formula & symmetry & system & theory & remark & result \\
\hline
Fm-3m HoAs(100) on Fm-3m RbBr(100) & - & - & ML-r²SCAN+rVV10 with HSE06 band edges & this method failed a lab check; 4f levels left out & hole barrier height 3.82 eV \\
YOF (0001) grown on LaN (100) & - & - & ML-r²SCAN+rVV10 & - & shortest interatomic distance across the interface 2.72 Å \\
CoGaO3 & R-3 & - & ML-DFT-HSE06 & - & cell volume per atom 9.03 Å³/atom \\
Zn$_5$GaAl$_2$ & Immm & - & ML-DFT-r2SCAN & - & imaginary dielectric function ε$_2$ (interband only) at 1.25 eV 51.3 \\
NiMgP$_2$ & Cmcm & - & ML-DFT-r2SCAN & - & calculated density 3.97 g/cm3 \\
C$_{40}$H$_{24}$O$_2$ & P$\bar{1}$ & - & ML-r²SCAN + spin-orbit coupling & - & conduction band spin splitting parameter α$_c$ 0.0000 eV Å \\
Sr$_4$Mg$_2$PbSnO$_2$ & Cmmm & - & ML-r²SCAN+rVV10 & - & calculated density 5.18 g/cm3 \\
Y3MnFe2 & P4/mmm & - & ML-DFT-r2SCAN & - & net magnetic moment μ 0.605 μB per atom \\
La6CSb2 & P-1 & - & ML-r²SCAN+rVV10 & - & lateral contraction ratio ν 0.281 \\
Ca$_8$IrIn$_2$ & C2/m & - & ML-DFT-r2SCAN & - & L* (CIELAB colour) 78.1 \\
Li$_2$Pt(ClO$_3$)$_6$ & P3 & $\mathrm{Zn_{Li}}$ & ML-DFT-HSE06 & further charges may be stable & E$_c$ − ε(0/-) 0.89 eV \\
Tl$_2$Mn$_2$TaO$_5$ & Cmmm & - & ML-DFT-r2SCAN & - & total density of states (TDOS) at E$_F$ 0.100 per eV per atom \\
TlMoFBr$_6$ & C2 & - & ML-r²SCAN+U+rVV10 & - & separation of the two highest valence bands in the VBM spin channel 0.066 eV \\
AlSiP$_3$ & Pnma & - & ML-r²SCAN + spin-orbit coupling & - & k-linear spin-splitting coefficient of the valence band 0.0000 eV Å \\
Li$_3$Ca$_2$UPo$_6$ & P2$_1$/c & - & ML-DFT-r2SCAN & - & arithmetic mean of the phonon frequencies 117 cm-1 \\
PaInTe$_4$W$_3$Se$_5$ & Cc & - & ML-r²SCAN+rVV10 shifted to the HSE06 gap & - & ideal solar cell efficiency for a 0.5 μm thick absorber with direct absorption only 25.5 % \\
Dy$_3$Mn$_4$Ge$_4$ & I$\bar{4}$3m & - & ML-DFT-r2SCAN & - & calculated density 7.89 g/cm3 \\
MgCuPb & P6$_3$mc & - & ML-DFT-r2SCAN & - & E$_{coh}$ (SOC) 2.54 eV/atom \\
Sc$_2$Cu$_2$NiRu$_3$ & Iba2 & - & ML-DFT-r2SCAN & - & density of states at the Fermi level with spin-orbit coupling 0.73 per eV per atom \\
Ra$_2$MgSn$_6$ & Amm2 & - & ML-DFT-r2SCAN & - & ρλ along the most favorable axis 18.1 ×10⁻¹⁶ Ω m² \\
ScTiNbB$_6$ & P6mm & - & ML-DFT-r2SCAN & - & total density of states (TDOS) at E$_F$ 0.119 per eV per atom \\
LaAsS$_3$ & C2/m & - & ML-r²SCAN+rVV10 & - & vib. free energy (200 K) 9.4 meV atom⁻¹ \\
Sm$_4$Sc$_2$Se$_6$O$_3$ & P1 & - & ML-DFT-r2SCAN & - & longitudinal acoustic velocity 4.50 km/s \\
Mo$_2$Ni$_8$Pd & C2/m & - & ML-DFT-r2SCAN & - & normalized volume derivative of the magnetic moment, (V/M)(dM/dV) 7.53 \\